Ba2Cd2Ge5Te9 (P3m1, trigonal), at 300 K by ML-r2SCAN+rVV10 → isotopically pure lattice thermal conductivity 0.54 W/(m K)
GaAlSb2 (I-42d) by ML-r2SCAN+rVV10 → mean lattice thermal conductivity with one isotope of each element at 300 K by the Boltzmann equation in r2SCAN 42 W/(m K)